Estimates, from a fitted model

# ML-estimated Debye temperature [K]; ML-estimated enthalpy of formation [eV per atom]; ML-estimated temperature of fusion [K]
VAlB2 940 -0.50 2108
Lu0.18Sc0.82MgSi 470 -0.61 1638
LaRhP3 (Pbcm, orthorhombic) 390 -1.05 1634
SrCu3Ru4O12 500 -1.29 1524
CeIn4Ga2 210 -0.34 937
ZnGeAsSb 280 -0.14 896
Ba3La3Sb4 180 -1.19 1832
YPd2Cd 220 -0.73 1450
P4Sn 320 -0.09 941
Ca0.2Pr0.8CoO3 500 -2.50 1848
NbCTi (Im-3m, cubic) 470 -0.69 2523
LaNiPt2 240 -0.73 1728
ZnCuAs2 280 -0.16 960
Pr0.98Sb0.648As0.162Te1.21 220 -1.35 1693
AlSiMo (Cmcm, orthorhombic) 590 -0.44 1916
S2SnV (P63/mmc, hexagonal) 280 -0.85 1331
Fe0.02Cu0.98 340 0.02 1274
Hf0.1Nb0.9 240 -0.04 2483
Sr2CuTe0.65W0.35O6 400 -2.28 1773
Al0.108SiRh0.972 480 -0.77 1753
Cu3Bi0.05P10.95 440 -0.15 1026
HfCu2Sn 260 -0.32 1416
SrCu0.85O0.15Bi 200 -0.72 1161
Si3Sb7 230 0.00 827